Machine-learning estimates, not calculations

ZnF2(100)/SnSe(100) (Pnma) interface
functional: ML-r²SCAN+rVV10
work of separation: 0.3 J/m²

TaO2(110)/TaAs2(10-1) interface
functional: ML-r²SCAN+rVV10
work of separation: 1.1 J/m²